compound	space group	case	theory	remark	ε(1+/0) − Ev [eV]
Li₅S₅U	C2/m	sulfur-on-uranium antisite defect	ML-r²SCAN with HSE06 band edges	further charges may be stable	0.81